| crystal | space group | method | predicted band gap [eV] |
|---|---|---|---|
| Ca4O3H2 | I4/mmm | ML-optB86b-vdW | 3.4 |